1. triclinic MnAl15Fe3Si4 in P-1, Al vacancy migration, path: the easiest: ML-r2SCAN on a learned potential's paths migration barrier 0.60 eV
2. monoclinic AuAl7N8 in Cm, Al vacancy migration, ion charge: 3, path: the easiest: ML-HSE06 on a learned potential's paths migration barrier 1.98 eV